Estimates from a network trained on simulations for possibly hypothetical materials:

We ran ML-r²SCAN on Nb6InGe2Au3 (space group P4/mmm) and found that its reflectance (λ = 633 nm) is 53 %.

We ran ML-r²SCAN on ZnW (space group Pmma) and found that its reflectance (λ = 633 nm) is 54 %.

We ran ML-r²SCAN on ZnCu₄Ti₃ (space group P4/mmm) and found that its reflectance (λ = 633 nm) is 50 %.

We ran ML-r2SCAN+rVV10 on Mg₁₀Te₇Rh₂S (space group Cmce) and found that its reflectance (λ = 633 nm) is 26 %.

When BaSr2Ca4Zn3In3Au2 (space group P-6) is calculated with ML-r²SCAN, the reflectance (λ = 633 nm) is 61 %.

We ran ML-r²SCAN on Ag₂IrGd₂ (space group Amm2) and found that its reflectance (λ = 633 nm) is 53 %.

When GaMgIr₂Ca (space group Immm) is calculated with ML-r²SCAN, the reflectance (λ = 633 nm) is 55 %.

When Ag₂As₈Ge (space group P4/mmm) is calculated with ML-r²SCAN, the reflectance (λ = 633 nm) is 63 %.

We ran ML-r²SCAN on InZr₂La (space group Cmcm) and found that its reflectance (λ = 633 nm) is 56 %.

When CuZnAl₂Be₁₂TaBa (space group P4mm) is calculated with ML-r²SCAN, the reflectance (λ = 633 nm) is 57 %.

We ran ML-r²SCAN on BaCuAs2 (space group P4/nmm) and found that its reflectance (λ = 633 nm) is 52 %.

When Bi₃InPd₆ (space group C2/m) is calculated with ML-r²SCAN, the reflectance (λ = 633 nm) is 64 %.